Surrogate-model predictions

Calculations on the Mg_Si-Pd_Si complex in 4H-SiC with ML-predicted HSE06 (remark: shallow levels aren't counted) yield a +1/0 level relative to the VBM of 0.22 eV.

With ML-predicted HSE06, we obtain for O on In's site next to P on O's site in bixbyite In2O3 (remark: shallow levels aren't counted) a transition level above valence band (0/-1) of 2.54 eV.